{"compound": "cesium dibromoiodide", "space_group": "Pnma", "method": "ML-r2SCAN+rVV10 shifted to the HSE06 gap", "Vd": 9.4}
{"compound": "Ca2Cd3I5Cl5", "space_group": "P-3m1", "method": "ML-r2SCAN+rVV10 shifted to the HSE06 gap", "Vd": 22.0}
{"compound": "Zr(HAsO3)2", "space_group": "P-3m1", "method": "ML-r2SCAN+rVV10 shifted to the HSE06 gap", "Vd": 38.3}
{"compound": "CuFeO(AsO4)", "space_group": "Pmmn", "method": "ML-r2SCAN+U shifted to the HSE06 gap", "Vd": 20.0}